Estimates, from a fitted model

For each compound: ML-estimated mean atomic volume [Å³]; ML-estimated rigidity modulus [GPa]; ML-estimated bulk modulus K [GPa]; ML-estimated Debye temperature θ_D [K]; ML-estimated total thermal conductivity [W/(m K)]
ErFe3Bi4O12 = 13.22 44 104 316 1.90
AlNi12C4W = 10.14 76 222 389 10.7
YMn4Rb3O12 = 12.95 53 106 437 2.22
RbAuSe3 = 29.6 9 17.4 135 0.65
KHgCl3 = 28.2 8 20.9 156 0.51
SiCl1.92Br0.08 = 28.9 5.7 9.8 176 2.46
Rb2Li0.97K0.03AsO4 = 16.84 16 36.7 272 1.13
Gd2MnGa9Ge2 = 18.30 43 79 282 11.5